amorphous Y60La35Si5 oxide
functional: an ML model of a learned potential
density: 5.21 g/cm³

Ac3SeVO6S3 in P6_3/m, No. 176
functional: ML-r2SCAN and HSE06
static dielectric constant: 17.6

InAlCaSe4 in I422, No. 97
functional: ML-r2SCAN+rVV10
remark: without LO-TO splitting
highest zone-center phonon: 386 cm-1

Rh2HgS4 in Fd-3m, No. 227, temperature: 300 K
functional: ML-r²SCAN
isotopically pure lattice thermal conductivity: 6.3 W/(m K)